Properties predicted by machine learning for possibly hypothetical materials:

K2ThTe3O12 in Pnma by ML-DFT (r2SCAN) => effective electron mass in the c direction 0.54 m_0
AgGa₂Zn in C2/c, No. 15 by ML-DFT (r2SCAN) => interband ε2 at 2 eV 28.3
CaMgP₂Pd₂ in Pmc2₁, No. 26 by ML-DFT (r2SCAN) => elastic tensor component C44 38.0 GPa
Mg3Mn6Al2As9Rh3 in C2/m by ML-DFT (LDA) => absolute DOS spin polarization at EF 1.3 %
Sc2SiS in I41/amd by ML-DFT (r2SCAN) => N(EF) 0.167 per eV per atom
MgIr2(PSe4)2 in P-1 by ML-r²SCAN+U => m*_DOS,h 2.72 m_0
Au₃NiSi in P4/nmm, No. 129 by ML-DFT (r2SCAN) => average sound velocity 1.63 km/s
PtSbSi in Pbca, No. 61 by ML-DFT (r2SCAN) => ρ_calc 9.9 g/cm^3
Rb2BaPuO4 in P2/m by ML-r²SCAN shifted to the HSE06 gap => Δn(589 nm) 0.145
Ba8AuBi5 in I-4, (100) surface by ML-r²SCAN+rVV10 => E − E_VBM of occupied surface states 0.191 eV
Bi₂DyIO₄ in P4/mmm, No. 123, F substituting for O by ML-r²SCAN with HSE06 band edges (remark: further charges may be stable; 4f levels left out) => (+1/0) CTL below the CBM 0.00 eV
GeSc₂Se₄ in C2/m, No. 12 by ML-r²SCAN+rVV10 => linear pressure coefficient of Eg -63 meV/GPa